Machine-learning estimates, not calculations

Q: What does surrogate HSE06 give for the boron–zinc complex (B_C–Zn_Si) in 4H-CSi?
A: The binding energy of the complex (positive means attraction) for neutral pair from neutral constituents is 1.46 eV.

Task: estimate the ML-estimated HSE06 result for the magnesium–tungsten complex (Mg_Hf–W_Hf) in o-HfO2 (Pca21).
Answer: binding energy of the complex (positive means attraction) for (Mg_Hf–W_Hf)^5- formed from Mg_Hf^2- + W_Hf^3- -0.73 eV